Machine-learning estimates, not calculations

ML-r²SCAN+rVV10 gives Pnma LaCrO3(100) on R-3c LaAlO3(10-14) an interfacial work of separation of 3.6 J m-2.

ML-r²SCAN+rVV10 predicts that CaCu5-type ThIr5(10-10) on top of rhombohedral InF3(0001) (remark: this method failed a lab check: work of separation) has an interfacial work of separation of 2.2 J m-2.

ML-r²SCAN+rVV10 predicts that P63/mmc Mg(10-10) on I-43d Th3Sb4(110) (remark: this method failed a lab check: work of separation) has an interfacial work of separation of 1.2 J m-2.

ML-r²SCAN+rVV10 predicts that rock-salt NdTe(100) on top of matlockite-type PbBrF(001) (remark: this method failed a lab check: work of separation) has an interfacial work of separation of 0.4 J m-2.

ML-r²SCAN+rVV10 gives hcp Os(0001) on top of orthorhombic Co2Si(100) an interfacial work of separation of 5.1 J m-2.

ML-r²SCAN+rVV10 predicts that Tl(0001) on Sr-ended SrVO3(001) (cubic perovskite structure) (remark: this method has passed no lab check, and failed one on pairs that react) has an interfacial work of separation of 0.6 J m-2.

ML-r²SCAN+rVV10 predicts that orthorhombic ZrSi(001) on top of C15 NdPt2(100) has an interfacial work of separation of 3.1 J m-2.

ML-r²SCAN+rVV10 predicts that cubic CuI(100) on top of orthorhombic SrSnO3(010) has an interfacial work of separation of 0.8 J m-2.